Machine-learning estimates, not calculations

| crystal | case | functional | result |
|---|---|---|---|
| ferroelectric orthorhombic HfO2 | vacancy–nitrogen defect pair (V_Hf–N_O) | estimated HSE06 | association energy for N_O[1-] + V_Hf[4-] ⇌ (N_O–V_Hf)[5-] (energy released on pairing) -0.75 eV |
| 4H-SiC | scandium–boron defect pair (Sc_C–B_C) | ML-predicted HSE06 | association energy for neutral defects (energy released on pairing) 1.63 eV |